Estimates from a network trained on simulations for known or invented materials (not calculations):

When LiHf<sub>6</sub>TaTl<sub>2</sub>S<sub>19</sub> in P-1 is calculated with an ML model of an optimally tuned hybrid with spin-orbit coupling, the estimated energy band gap is 1.89 eV. We ran ML-DD-RSH-CAM on Nb incorporated on the Pa sublattice (Nb<sub>Pa</sub>) in EuPaO<sub>4</sub> in R-3m (remark: further charges may be stable) and found that its (1-/0) thermodynamic transition level above the valence band edge is 4.36 eV. When Y<sub>2</sub>Pd<sub>3</sub>Au<sub>4</sub> in C2/m is calculated with ML-r2SCAN, the estimated energy band gap is 0.00 eV. When a N vacancy (V<sub>N</sub>) in Ba<sub>3</sub>NBr<sub>3</sub> in C2/m is calculated with ML-HSE06 (remark: further charges may be stable), the (0/1+) thermodynamic transition level above the valence band edge is 2.53 eV.